According to ML-HSE, a substitutional manganese impurity at the platinum site (Mn(Pt)) in orthorhombic PtOF₂ [Pca2₁] (remark: further charges may be stable) has an ε(0/−) − Ev of 1.64 eV.
According to ML-r2SCAN+rVV10 with HSE06 band edges, a substitutional magnesium impurity at the scandium site (Mg(Sc)) in orthorhombic scandium oxychloride [Pmmn] (remark: further charges may be stable) has an ε(0/−) − Ev of 1.16 eV.